trigonal Zn2InScO4 in P-3m1, point defect Va_{In}, in the growth environment that most promotes this defect by ML-r²SCAN with HSE06 band edges (remark: further charges may be stable) → formation energy with Fermi level in mid gap 0.40 eV
rhombohedral Zr2TiAl2VTe10 in R3 by ML-DFT (PBEsol) → shear modulus 18.2 GPa
rhombohedral Cr3VO7 in R-3 by ML-DD-r²SCANH → predicted band gap 3.23 eV
triclinic YPSe3Te in P-1, point defect Va_{Se}, in the growth environment that most promotes this defect by ML-r²SCAN+rVV10 with HSE06 band edges (remark: further charges may be stable) → formation energy with Fermi level in mid gap 1.09 eV
Mg dissolved in W at 550 K by ML-r2SCAN meta-GGA → free energy of segregation to grain boundaries -0.78 eV
orthorhombic BaZrMo4 in Pmma by ML-r²SCAN, from the Fermi surface → mean plasma frequency 3.47 eV
Mg0.3125Zn0.6875O/AlN heterostructure on GaN(0001) by ML-HSE06 + SOC (remark: this method failed a lab check) → hole barrier from the first layer into the second 0.34 eV
monoclinic LiFeBa2Zn4W2O8(PO4)4 in C2 by ML-r²SCAN+rVV10 → energy of formation -2.42 eV per atom
trigonal Nb2W3Cr4 in P-3m1 by ML-r2SCAN meta-GGA → plasma frequency 4.65 eV
tetragonal Ca2PrGe4 in P-4m2 by ML-r2SCAN meta-GGA → shear modulus 33.4 GPa
Tb2Ti2O5S2 in I4/mmm, Zr on Tb's site, in the growth that favours it most by ML-r²SCAN with HSE06 band edges (remark: further charges may be stable) → formation energy with Fermi level in mid gap -0.32 eV
tetragonal LiRu6Pt5 in I4/mmm by ML-r2SCAN meta-GGA → energy of formation -0.07 eV per atom
tetragonal La2O2Te (101)/tetragonal Sr2ZnN2 (001) by ML-r²SCAN+rVV10 (remark: this method failed a lab check) → work of separation 1.07 J/m²
amorphous N87Hf13 oxide by ML-r2SCAN meta-GGA (remark: a learned potential made the glass) → static dielectric constant 8.0
In0.625Ga0.375As/CdS0.75Se0.25 heterostructure on InAs0.6875P0.3125(110) by ML-HSE06 + SOC (remark: this method failed a lab check) → electron barrier from the first layer into the second 0.28 eV
rhombohedral MoSeO in R3m by ML-r²SCAN+rVV10 → mean linear thermal expansion at 300 K 7.0 ppm/K
monolayer Bi2Te3 on ZrN(100) by ML-r²SCAN+rVV10 with HSE06 band edges (remark: this method failed a lab check) → electron barrier -0.89 eV
orthorhombic TaW4C5 in Amm2 by ML-r2SCAN meta-GGA → resistivity at 300 K 18.9 μΩ cm
orthorhombic Cd3TeO5 in Immm by ML-r²SCAN+rVV10 → energy of formation -1.18 eV per atom
orthorhombic BaYCuSe3 in Cmcm, point defect F_{Se} by ML-HSE06 hybrid DFT (remark: further charges may be stable) → transition level above valence band (0/-1) 1.97 eV
hexagonal AsPO3 in P63/m by ML-r²SCANh → predicted band gap 5.52 eV
orthorhombic Ag3GaSiO5 in C2221 by ML-r²SCANh → static permittivity 8.8
monoclinic NaMn2Zn5Ga4P9 in P21 by ML-GW (G0W0 from r²SCAN) → predicted band gap 1.40 eV
rhombohedral KSrLaV2O8 in R3m by ML-r2SCAN meta-GGA → static permittivity 15.6
MnPt2Au in I-4m2 by ML-r2SCAN meta-GGA → predicted band gap 0.00 eV
glassy silicon strontium aluminum titanium oxide (Si0.52Sr0.24Al0.15Ti0.09O1.685) by ML-r2SCAN meta-GGA (remark: a learned potential made the glass) → formation energy -3.11 eV/atom
trigonal Sr3ScRu2O9 in P-3m1 by ML-r2SCAN meta-GGA → plasma frequency 1.87 eV
monoclinic Cd2Ge5As4S18 in C2, point defect Va_{Ge} by ML-r²SCAN with HSE06 band edges (remark: further charges may be stable) → transition level above valence band (0/-1) 1.78 eV
tetragonal Zr2SrSb3 in P-4m2, (111) slab by ML-DFT-LDA → work function 4.01 eV
Sc3InTeAsS in P-3m1 by ML-r²SCAN+rVV10 → energy of formation -1.43 eV per atom
Si0.90625Sn0.09375/Si0.75Ge0.25 heterostructure on Si0.75Ge0.25(001) by ML-HSE06 + SOC (remark: this method failed a lab check) → electron barrier from the first layer into the second 0.07 eV
triclinic Si3Sb6P3Pd4 in P1 by ML-r²SCAN+rVV10 → energy of formation -0.22 eV per atom